Estimates, from a fitted model

# ML-estimated fundamental gap [electronvolts]; ML-estimated thermal conductivity [W/(m K)]
Ag3Bi6IS5Se5: 0.70 0.349
AlO9V2: 2.48 3.67
GaAg3S3 (P21/c): 1.85 0.361
Ga1.7Ru0.3O3: 2.43 5.4
MnGeAs2: 0.85 6.8
Sn0.2Ge0.8O: 2.15 2.41
FeO6SeSr2: 2.27 3.34
BiOBr0.74I0.26: 2.01 0.87
Hg0.9Ba0.1Se: 0.85 0.373
Tl2HgSnS3.64O0.36: 1.94 0.390
Li0.15KNa0.85ZnO2: 3.51 2.07
La3CuSi0.96Ge0.04Se7: 2.12 0.80
CoO4Ta (P42/mnm): 2.19 5.7
Ga3K3O20Si7: 6.67 3.07
Eu0.01Sc0.99PO4: 7.06 10.6
LiCuAsO4: 3.03 3.80